Output of a DFT surrogate for real and hypothetical materials:

We ran ML-HSE on K$_{3}$CaAc$_{2}$S$_{6}$ (potassium calcium actinium sulfide) [#12] and found that its predicted E$_{g}$ is 0.0 eV.
When cubic ZnSe(110) deposited on trigonal BiPO$_{4}$(10$\bar{1}$0) is calculated with ML-r2SCAN+rVV10 with HSE06 band edges, the hole barrier from ZnSe into BiPO$_{4}$ is 2.6 eV.
When bilayer Ti(ClH)2 is calculated with ML-r2SCAN+rVV10 (remark: this method failed a lab check), the separation work is 0.20 J m⁻².
We ran ML-r²SCAN on an amorphous SiO$_{2}$/HfO$_{2}$ stack with an oxide layer whose cations are 75% samarium and 25% phosphorus (remark: a learned potential made the glass; this method failed a lab check; the HfO2 is largely crystalline) and found that its ΔV$_{th}$ is -0.43 V.
We ran ML-r²SCAN on the B–Ru antisite pair in Y$_{3}$Ru$_{4}$B$_{4}$C$_{3}$ [#139] (charge: 0) and found that its energy cost of swapping two nearby atoms is 3.1 eV.
When BaPt$_{2}$Bi$_{2}$ intermetallic [#11] is calculated with ML-HSE, the predicted E$_{g}$ is 0.0 eV.
When SrAl$_{2}$TeO$_{6}$ [#15] is calculated with ML-r²SCAN (remark: without LO-TO splitting), the ω$_{max}$(Γ) is 886 cm-1.
We ran ML-r²SCAN on the (001) surface of MoNbC$_{2}$ (molybdenum niobium carbide) [#123] and found that its specific surface energy is 1.4 J m⁻².
When tetragonal Cs$_{2}$HgO$_{2}$(001) contacted by 3C-Ag(110) is calculated with ML-r2SCAN+rVV10 with HSE06 band edges (remark: this method failed a lab check), the n-type barrier height is 2.2 eV.
We ran ML-r2SCAN+rVV10 with HSE06 band edges on Sb(0001) deposited on CaWO$_{4}$(001) and found that its n-type barrier height is 1.4 eV.
When a neutral In vacancy in Ti5In3 [R-3] (In-rich) is calculated with ML-r²SCAN, the E$_{f}$ is 2.6 eV.
We ran ML-r²SCAN on the (010) surface of Tm$_{3}$Ru$_{2}$In$_{3}$ intermetallic [#63] and found that its work function is 3.4 eV.